Values estimated by a neural network for materials that may not exist

Formula	Symmetry	System	Functional	Remark	Result
AuSnPt2Ti2	Pm	Ba(Au)	ML-HSE06 hybrid DFT	further charges may be stable	transition level ε(0/+) measured from the VBM 0.74 eV
GaInSrAs2	P63mc	Se(As), at the chemical potential limit most favorable to the defect	ML-r2SCAN+rVV10 with HSE06 band edges	further charges may be stable	defect formation energy at mid-gap 1.45 eV